Surrogate-model predictions for real and hypothetical materials (not simulated directly).

compound & symmetry & case & method & remark & result \\
\hline
film of oP$_{10}$-CrB$_4$(100) on rhombohedral Al$_2$O$_3$(01$\bar{1}$2) & - & - & ML-r2SCAN+rVV10 with HSE06 band edges & this method failed a lab check & Schottky barrier to the conduction band 3.68 eV \\
ThHKN2 & P1 & - & ML-r2SCAN and r2SCAN+rVV10 & - & electronic dielectric constant 4.82 \\
yttrium scandium zirconium oxide YScZrO$_5$ & P31m & (10$\bar{1}$0)-oriented surface, from the bulk band edges & ML-hybrid DFT (HSE06) & - & ionization energy 6.70 eV \\
Li6W4SeO18 & Pmna & (111) surface & ML-DFT (r2SCAN) & - & ionization energy 7.07 eV \\
lanthanum scandium silver oxide LaScAg$_2$O$_4$ & R32 & (10$\bar{1}$4)-oriented surface & ML-r2SCAN+rVV10 & - & ionization energy 4.77 eV \\
scandium zirconium nitride Sc$_4$Zr$_{15}$N$_{20}$ & R$\bar{3}$m & - & ML-DFT (r2SCAN) & - & Drude plasma frequency 4.86 eV \\
Ta$_3$Re/HfO$_2$ & - & - & ML-DFT (r2SCAN) & a learned potential made the glass; this method failed a lab check & effective metal work function 3.76 eV \\
Ru & P63/mmc & dilute Ti solute & ML-DFT (r2SCAN) & - & solution energy referenced to the solute's elemental chemical potential -1.09 eV \\
La$_2$Mn$_4$InAl$_3$ intermetallic & P$\bar{4}$m2 & - & ML-DFT (r2SCAN) & - & compression modulus 67 GPa \\
Cs$_3$Sb$_3$Te$_2$Se$_8$ & P2/c & - & ML-DFT-PBEsol & - & E$_f$ -0.54 eV atom⁻¹ \\
KTaO3/YSc0.5Lu0.5O3 on SrHfPo3(001) & - & - & an ML model of a dielectric-dependent hybrid+SOC & this method failed a lab check & valence band offset of the first layer with respect to the second layer -0.16 eV \\
lithium holmium telluride LiHoTe$_2$ & I4$_1$/amd & - & ML-r2SCAN and r2SCAN+rVV10 & - & ε$_s$ 22.0 \\
GeMgO$_{12}$P$_{3}$Ti & R3c, no. 161 & - & ML-r2SCAN+U & - & CBM effective mass 1.22 m_0 \\
Os(0001)/Mo-terminated MoC(0001) & - & - & ML-r2SCAN+rVV10 & this method failed a lab check & work of separation 5.90 J/m² \\
Si(111)–ZrPd$_3$ interface, with segregated Al & - & - & ML-DFT (r2SCAN) & - & interfacial energy σ 0.52 J/m² \\
Mg$_3$Rh$_3$Ga intermetallic & I4mm & - & ML-DFT (r2SCAN) & - & predicted VBM–CBM gap 0.00 eV \\